Surrogate-model predictions

4H-SiC, complex of Ca incorporated on the C sublattice and N in an interstitial position (Ca_C–N_i) by ML-predicted HSE06 hybrid DFT -> binding energy (positive if they attract) (Ca_C(0) + N_i(0) → Ca_C–N_i(0)) 1.82 eV